Estimates, from a fitted model

# ML-estimated band gap [eV]; ML-estimated thermal conductivity κ [W/(m K)]; ML-estimated Young's modulus [GPa]
MgTi<sub>2</sub>(VO<sub>5</sub>)<sub>2</sub>: 2.56, 2.94, 150
Ga<sub>0.96</sub>In<sub>0.04</sub>N: 3.10, 52, 270
Na<sub>0.2</sub>K<sub>0.8</sub>Ag<sub>2</sub>PS<sub>4</sub>: 2.91, 0.456, 38.3
BeO<sub>4</sub>Se (I-4): 5.79, 11.3, 65
La<sub>0.95</sub>Ho<sub>0.05</sub>Cd<sub>3</sub>P<sub>3</sub>: 0.72, 2.36, 81
CrB<sub>2</sub>Sb<sub>2</sub>O<sub>11</sub>: 2.58, 4.87, 78
Cs<sub>2</sub>AgBiI<sub>2.76</sub>Br<sub>3.24</sub>: 2.08, 0.303, 22.0
Na6Al32S21: 1.63, 4.21, 69